Task: estimate the ML-r2SCAN meta-GGA result for rhombohedral MgBe₃Ge₃ in R3̄.
Answer: visible light transmittance of a 10 nm film 25.8 %

Task: estimate the ML-r2SCAN meta-GGA result for NiGe3 in C2/m.
Answer: visible light transmittance of a 10 nm film 15.8 %

Task: estimate the ML-r2SCAN meta-GGA result for V2Rh4Pt3 in Immm.
Answer: visible light transmittance of a 10 nm film 7.79 %

Q: What does ML-r2SCAN meta-GGA give for rhombohedral SmSc₂NbGeSe₃ in R3m?
A: The visible light transmittance of a 10 nm film is 38.8 %.

Q: What does ML-r2SCAN meta-GGA give for tetragonal SrCoGe in P4/nmm?
A: The visible light transmittance of a 10 nm film is 42.6 %.

Task: estimate the ML-r2SCAN meta-GGA result for cubic Ta₈RuTe₈ in Fm3̄m.
Answer: visible light transmittance of a 10 nm film 29.6 %

Q: What does ML-r2SCAN meta-GGA give for orthorhombic Sr₆RhMn in Amm2?
A: The visible light transmittance of a 10 nm film is 48.3 %.

Q: What does ML-r2SCAN meta-GGA give for tetragonal Sr₂AuZn₄Si₃ in P4̄m2?
A: The visible light transmittance of a 10 nm film is 23.4 %.

Q: What does ML-r2SCAN meta-GGA give for Pd4MgTl5 in C2/m?
A: The visible light transmittance of a 10 nm film is 29.6 %.

Q: What does ML-r2SCAN meta-GGA give for hexagonal MgNi₃Ge₂ in P6₃/mmc?
A: The visible light transmittance of a 10 nm film is 33.5 %.

Task: estimate the ML-r2SCAN meta-GGA result for Nd2IrCu in P21/m.
Answer: visible light transmittance of a 10 nm film 23.9 %

Q: What does ML-r2SCAN meta-GGA give for hexagonal La₃Mg₃PtNb₂ in P6̄2m?
A: The visible light transmittance of a 10 nm film is 22.3 %.